Estimates from a network trained on simulations for real and hypothetical materials.

* Al2PdZr3 (space group P4/mmm): ML-r²SCAN Debye characteristic temperature 322 K
* ZnIn2GeSe6 (space group P1): ML-r²SCAN+rVV10 cohesive energy (E_coh) 3.32 eV per atom
* Ga4Bi2Ca (space group C2/c): ML-r²SCAN mean sound speed 1.97 km/s
* Ni6Fe3Al2Mn (space group Fddd): ML-r²SCAN longitudinal acoustic velocity 6.08 km/s
* Cr2Mn2B9 (space group Immm): ML-r²SCAN universal anisotropy index A^U 0.176
* RbGe2Au3 (space group P6/mmm): ML-r²SCAN average volume per atom 23.3 A^3/atom
* CaLi2SiO4 (space group P2_1/c): ML-r²SCAN rate of change of the band gap with pressure 64 meV/GPa
* Th3Rh4 (space group R-3): ML-r²SCAN minimum principal-axis bare plasma energy ħω_p,min 2.34 eV
* LaS2 (space group C2/c): ML-HSE06 bandgap calculated with spin–orbit coupling (SOC) 2.10 eV
* CoMnO5P (space group C2/c): ML-r²SCAN+U normalized volume derivative of the magnetic moment, (V/M)(dM/dV) 0.17
* Sr2GdCu2NbO8 (space group I4/mcm): ML-r²SCAN shifted to the HSE06 gap direct absorption onset at α = 1 μm⁻¹ 3.15 eV
* Sn3RhCa (space group Cmcm): ML-r²SCAN ε2^inter(1.25 eV) 26.1